Formula, Functional, Remark, Estimated Tauc gap [eV]
amorphous lutetium hafnium silicon oxide (Lu0.61Hf0.33Si0.06O1.695), ML-r2SCAN with HSE06's shift, a learned potential made the glass; this method failed a lab check, 5.4
amorphous aluminum hafnium titanium oxide (Al0.39Hf0.38Ti0.23O1.805), ML-r2SCAN with HSE06's shift, a learned potential made the glass; this method failed a lab check, 4.3